Formula & Symmetry & Case & Method & Remark & Result \\
\hline
amorphous Si63Al29Sc8 oxynitride with 33% N & - & - & ML-r²SCAN & a learned potential made the glass & formation energy per atom -2.34 eV/atom \\
La2CaZn9 & P4/mmm, No. 123 & - & ML-r²SCAN & - & ħω_p 4.40 eV \\
ZrSbH & P4/nmm & (001) surface & ML-r²SCAN & - & work function φ 4.59 eV \\
P22Li28CoN2O10 & P-1, No. 2 & - & ML-HSE & - & predicted bandgap energy 0.69 eV \\
CuIr2Se2S2 & Fd-3m & (111) surface & ML-r2SCAN+rVV10 & - & work function φ 5.01 eV \\
SrMg2N2(0001)/Ca4As2O(001) interface & - & - & ML-r2SCAN+rVV10 & this method failed a lab check & work of separation 0.89 J m⁻² \\
Zn3SbO4(BO3) & Pna2_1, No. 33 & - & ML-r²SCAN & - & optical dielectric constant calculated with r2SCAN 3.70 \\
KCuUS4 & P-1, No. 2 & - & ML-r2SCAN+D4 & - & modulus of elasticity in shear 14.0 GPa \\
Li6Pu2Si2SeO10 & Cm & - & ML-r²SCAN & - & total (electronic + ionic) dielectric constant 11.1 \\
Co10CuSiPt8Rh2 & Pnc2 & - & ML-r²SCAN & - & ħω_p 4.39 eV \\
Na2Li4Pb12O27 & P-3c1 & - & ML-r²SCAN & - & optical dielectric constant calculated with r2SCAN 5.19 \\
Na3As & P6_3cm, No. 185 & - & ML-r²SCAN & - & electron effective mass 0.120 m_0 \\
NaAlGe5 & P1, No. 1 & - & ML-r2SCAN+rVV10 & - & isotopically pure average lattice thermal conductivity at room temperature (r2SCAN, BTE) 3.20 W/(m K) \\
PtIn16Sb15 & I-4m2, No. 119 & - & ML-r²SCAN & - & ħω_p 1.38 eV \\
PtCoO2(0001)/boron subphosphide (01-12) Schottky contact, fit 2 & - & - & ML-r2SCAN+rVV10 with HSE06 band edges & this method failed a lab check & n-SBH 1.59 eV \\
TaNi2Ga on Ge(111) & - & - & ML-r²SCAN & - & γ_int 0.65 J m⁻² \\
strontium zirconate/LaAl0.5Lu0.5O3 interface on KTaO3(001) & - & - & an ML model of a dielectric-dependent hybrid with spin–orbit coupling & this method failed a lab check & conduction band offset (LaAl0.5Lu0.5O3 relative to SrZrO3) 1.35 eV \\
Ga2Se2S & Cmcm, No. 63 & - & ML-r²SCAN & - & high-frequency dielectric constant 6.06 \\
nitrogen in tantalum at 400 K & - & - & ML-r²SCAN & - & grain-boundary segregation free energy ΔG_seg -1.34 eV \\
C8H14Cl4CoS & P-1 & - & ML-r2SCAN+rVV10 & - & electron effective mass 26.9 m_0 \\
K4Tl2O5 & P2_1/c, No. 14 & - & ML-r²SCAN & - & predicted bandgap energy 1.31 eV \\
amorphous S43Zn24Hf17Mg16 oxide & - & - & ML-r2SCAN+rVV10 & a learned potential made the glass & Young modulus 68 GPa \\
amorphous Hf47Mg25Zr22Si6 oxynitride with 11% N & - & - & ML-r2SCAN+rVV10 & a learned potential made the glass & mass density ρm 7.03 g/cm3 \\
Ir(111) on InTaO4(010) (wolframite structure) & - & - & ML-r2SCAN+rVV10 with HSE06 band edges & - & n-SBH 2.03 eV \\
W5Ni2B14 & P2_1/m, No. 11 & - & ML-r²SCAN & - & modulus of elasticity in shear 209 GPa \\
Ge3Co2O(310) surface & P4_132, No. 213 & - & ML-r²SCAN & - & work function φ 4.58 eV \\
BaFeNiBi2 & P21/m & (100) surface & ML-r²SCAN & - & E_ads(O) from r2SCAN -0.79 eV \\
MoO3(001) surface & Pbcn, No. 60 & from the bulk band edges & ML-HSE & - & valence band maximum below the vacuum level 9.14 eV \\
Ba2ScSbS6 & R-3m, No. 166 & - & ML-r²SCAN & - & predicted bandgap energy 0.27 eV \\
zirconium(0001)/matlockite-type lanthanum oxybromide (001) & - & - & ML-r2SCAN+rVV10 with HSE06 band edges & - & n-SBH 1.02 eV \\
CaIr2B2 & I4/mmm, No. 139 & - & ML-r²SCAN & - & ħω_p 2.84 eV \\
Ag2BeSnTe4 & I-4 & V on Sn's site & ML-HSE & further charges may be stable & (-/0) charge transition level above the VBM 0.16 eV \\